AlW2InO9 (C2/c)
functional: ML-r2SCAN
bulk over shear modulus: 1.85

Sr2MnPt3As4 (P-4m2)
functional: ML-r2SCAN
bulk over shear modulus: 2.78

Na2AgCr2O8 (C2/m)
functional: ML-r2SCAN+U
bulk over shear modulus: 2.39

VFeGa (I4mm)
functional: ML-r2SCAN
bulk over shear modulus: 1.74

Sr2VO(AsO4)2 (Cc)
functional: ML-r2SCAN+U
bulk over shear modulus: 1.93

Ti2PtGa (P4/mmm)
functional: ML-r2SCAN
bulk over shear modulus: 2.79

PbO(SeO3) (Ima2)
functional: ML-r2SCAN
bulk over shear modulus: 2.33

ordered Sr1.5Ca0.5Pt (P4/mmm)
functional: ML-r2SCAN
bulk over shear modulus: 1.98

CaScBi4Pd10 (P-1)
functional: ML-r2SCAN
bulk over shear modulus: 4.02

Sc4NbCo5 (P4/mmm)
functional: ML-r2SCAN
bulk over shear modulus: 1.68

Sr6FeSb5 (P63/mcm)
functional: ML-r2SCAN
bulk over shear modulus: 1.69

Sc2SbTe4 (P21/m)
functional: ML-r2SCAN+rVV10
bulk over shear modulus: 1.82

CoIr4Ga5 (P4/mmm)
functional: ML-r2SCAN
bulk over shear modulus: 2.81

Fe2Nb4O13 (P-1)
functional: ML-r2SCAN+U
bulk over shear modulus: 2.34

ScZr3Rh8 (R3m)
functional: ML-r2SCAN
bulk over shear modulus: 2.39

Ti2Rh3Ni (R-3m)
functional: ML-r2SCAN
bulk over shear modulus: 2.66

K3Fe3Si4Ge2O18 (Pbca)
functional: ML-r2SCAN
bulk over shear modulus: 1.68

ZnMoO4 (zinc molybdenum oxide) (C2/m)
functional: ML-r2SCAN+U
bulk over shear modulus: 3.16

HfCrNi2 (P21/m)
functional: ML-r2SCAN
bulk over shear modulus: 2.44

YSn2 (P-3m1)
functional: ML-r2SCAN
bulk over shear modulus: 2.15

CuIn7 (Fm-3m)
functional: ML-r2SCAN
bulk over shear modulus: 6.31

Y2Ag3Zn4Zr (P-6)
functional: ML-r2SCAN
bulk over shear modulus: 3.47

ReCo5 (Pmmn)
functional: ML-r2SCAN
bulk over shear modulus: 2.08

AlTi4S8 (C2/m)
functional: ML-r2SCAN
bulk over shear modulus: 1.50

HfSr3Pt (I4mm)
functional: ML-r2SCAN+rVV10
bulk over shear modulus: 1.83

Ba3Cu2Al2F16 (P21)
functional: ML-r2SCAN
bulk over shear modulus: 2.12

Ca2HfTa5W2 (P4mm)
functional: ML-r2SCAN
bulk over shear modulus: 2.05

Y3Au4Ge2 (C2/m)
functional: ML-r2SCAN
bulk over shear modulus: 2.19

Y2ZnP3 (P63/mmc)
functional: ML-r2SCAN
bulk over shear modulus: 2.23

La3PdN (Pnma)
functional: ML-r2SCAN
bulk over shear modulus: 2.99

ZnNbO2N (Pmc21)
functional: ML-r2SCAN
bulk over shear modulus: 2.47

AlSiSnPd6 (R3m)
functional: ML-r2SCAN
bulk over shear modulus: 3.76